Output of a DFT surrogate for real and hypothetical materials (not calculations).

With ML-RPBE, we obtain for a V3W2O12(011) slab in Pbcn, #60 a ΔE_CO* (RPBE) of -0.63 eV.
Calculations on the (001) surface of Nb3Fe in Immm with ML-RPBE yield an O adsorption energy (RPBE) of -2.13 eV.
Calculations on the (110) surface of Te2CoSr in Fm-3m with ML-RPBE yield a ΔE_OH* (RPBE) of -0.01 eV.
Calculations on a CaNiIr(101) slab in Imma, #74 with ML-RPBE yield a ΔE_CO* (RPBE) of -2.62 eV.
With ML-RPBE, we obtain for a Fe2O5(100) slab in I-4, #82 a H adsorption energy (RPBE) of -1.22 eV.
With an ML model of the study of adsorption in HSE06+D4 (starting from r2SCAN's structures), we obtain for a BGa3(0001) slab in P63/mmc, #194 a S* adsorption energy ΔE_ads (hybrid DFT, HSE06+D4) of -1.04 eV.
Calculations on a (10-12)-oriented surface of W2N (ditungsten nitride) in P63/mmc, #194 with ML-RPBE yield a H adsorption energy (RPBE) of -0.74 eV.
Calculations on the (11-22) surface of MgMo2 in P-3m1 with an ML model of the study of adsorption in HSE06+D4 (starting from r2SCAN's structures) yield a H* adsorption energy ΔE_ads (hybrid DFT, HSE06+D4) of -0.93 eV.